ML-r2SCAN gives the yttrium scandium zirconium antimonide YSc2ZrSb2 [I4mm, #107] a reflectance (650 nm) of 42.8 %.
ML-r2SCAN predicts that FeIr5Ga6 intermetallic [Cmmm, #65] has a spin polarisation of current of 10 %.